Machine-learning estimates, not calculations

## IGZO (P2/m), tin-vacancy pair (Sn_{Zn}–V_{Ga}), ordered alloy
ML-HSE06 hybrid DFT results
binding energy (positive if they attract) (Sn_Zn(+2) + v_Ga(0) → Sn_Zn–v_Ga(+2)): 0.51 eV

## monoclinic hafnium oxide, carbon hopping between interstitial positions, neutral
estimated HSE06 hybrid DFT results
migration barrier: 2.13 eV

## monoclinic zirconia, arsenic-scandium pair (As_{O}–Sc_{Zr})
ML-estimated HSE06 hybrid DFT results
binding energy (positive if they attract) (Fermi level at the host's own trapped hole's level): 1.49 eV

## wurtzite beryllium oxide, germanium-titanium pair (Ge_{Be}–Ti_{Be})
ML-predicted HSE06 hybrid DFT results
binding energy (positive if they attract) (Ge_Be(0) + Ti_Be(0) → Ge_Be–Ti_Be(0)): 0.8 eV

## diamond-cubic silicon, rhenium hopping between interstitial positions, +1 charge state
ML-predicted HSE06 hybrid DFT results
migration barrier: 1.61 eV

## α-quartz SiO2 (P3221), interstitial H next to interstitial Na
ML-estimated HSE06 hybrid DFT results
binding energy (positive if they attract) (H_i(+1) + Na_i(+1) → H_i–Na_i(+2)): -1.13 eV

## rutile GeO2 (P42/mnm), vacancy of O next to interstitial Ge
ML-HSE06 hybrid DFT results
binding energy (positive if they attract) (v_O(+2) + Ge_i(+2) → v_O–Ge_i(+4)): 1.23 eV

## wurtzite aluminum nitride (P63mc), vacancy-chromium pair (V_{N}–Cr_{i})
ML-HSE06 hybrid DFT results
binding energy (positive if they attract) (v_N(-1) + Cr_i(0) → v_N–Cr_i(-1)): 3.21 eV

## diamond (carbon), fluorine-nitrogen pair (F_{i}–N_{i})
ML-estimated HSE06 hybrid DFT results
binding energy (positive if they attract) (between neutral defects): 4.14 eV

## c-indium oxide, strontium-strontium pair (Sr_{In}–Sr_{In})
ML-predicted HSE06 hybrid DFT results
binding energy (positive if they attract) (Sr_In(0) + Sr_In(0) → Sr_In–Sr_In(0)): 0.67 eV

## h-BN (P63/mmc), F on N's site next to Si on B's site
ML-predicted HSE06 hybrid DFT results
binding energy (positive if they attract) (Fermi level at the valence band's top): -1.57 eV

## wurtzite gallium nitride (P63mc), copper-gallium pair (Cu_{i}–Ga_{i})
ML-estimated HSE06 hybrid DFT results
remark: shallow levels aren't counted
transition level above valence band (+2/0): 2.7 eV

## zircon-type hafnium silicate, phosphorus-yttrium pair (P_{O}–Y_{Hf})
ML-estimated HSE06 hybrid DFT results
binding energy (positive if they attract) (P_O(+1) + Y_Hf(-1) → P_O–Y_Hf(0)): 0.48 eV

## 4H-silicon carbide, tellurium-lithium pair (Te_{Si}–Li_{i})
ML-estimated HSE06 hybrid DFT results
binding energy (positive if they attract) (Te_Si(0) + Li_i(-1) → Te_Si–Li_i(-1)): 1 eV

## zinc blende cadmium telluride, titanium hopping between interstitial positions, +1 charge state
ML-predicted HSE06 hybrid DFT results
migration barrier: 1.11 eV

## diamond-cubic Ge (Fd-3m), Al on Ge's site next to O on Ge's site
ML-estimated HSE06 hybrid DFT results
remark: shallow levels aren't counted
transition level below conduction band (0/-1): 0.26 eV

## sapphire (alumina), chlorine-cobalt pair (Cl_{O}–Co_{i})
ML-HSE06 hybrid DFT results
remark: shallow levels aren't counted
transition level above valence band (-1/-2): 7.95 eV

## zinc blende Si0.5Ge0.5, beryllium-oxygen pair (Be_{Ge}–O_{i}), ordered alloy
estimated HSE06 hybrid DFT results
binding energy (positive if they attract) (Be_Ge(-2) + O_i(0) + 2 h⁺ → Be_Ge–O_i(0)): 0.6 eV

## calcium fluoride (Fm-3m), oxygen-chromium pair (O_{F}–Cr_{i})
ML-predicted HSE06 hybrid DFT results
binding energy (positive if they attract) (O_F(+1) + Cr_i(+2) → O_F–Cr_i(+3)): 0.4 eV

## rock salt magnesium oxide, barium-vacancy pair (Ba_{Mg}–V_{Mg})
surrogate HSE06 hybrid DFT results
binding energy (positive if they attract) (Ba_Mg(0) + v_Mg(-2) → Ba_Mg–v_Mg(-2)): 0.7 eV

## 2H-tungsten diselenide, phosphorus-tellurium pair (P_{Se}–Te_{Se})
ML-estimated HSE06 hybrid DFT results
remark: shallow levels aren't counted
transition level above valence band (0/-1): 0.17 eV

## zinc blende ZnTe, helium hopping between interstitial positions, neutral
estimated r2SCAN meta-GGA results
migration barrier: 0.59 eV

## B4 zinc oxide, germanium-hafnium pair (Ge_{Zn}–Hf_{Zn})
ML-predicted HSE06 hybrid DFT results
binding energy (positive if they attract) (Fermi level at mid-gap): -1.64 eV

## zinc blende gallium phosphide, gallium-vacancy-assisted migration of gallium-site silicon, -2 charge state
ML-estimated r2SCAN meta-GGA results
migration barrier: 2.55 eV

## cassiterite (SnO₂), complex of rhenium on the tin site and carbon on the tin site
estimated HSE06 hybrid DFT results
binding energy (positive if they attract) (between neutral defects): 0.91 eV

## zinc blende boron arsenide, titanium hopping between interstitial positions, +2 charge state
ML-predicted HSE06 hybrid DFT results
migration barrier: 2.56 eV

## rhombohedral LaAlO3 (R-3c), Mg on Al's site next to Zr on Al's site
surrogate HSE06 hybrid DFT results
binding energy (positive if they attract) (Fermi level at mid-gap): 0.22 eV

## HfZrO4 (Pc), Sc on Hf's site next to interstitial Be, an ordered alloy
ML-predicted HSE06 hybrid DFT results
binding energy (positive if they attract) (Fermi level at the conduction band's bottom): -0.09 eV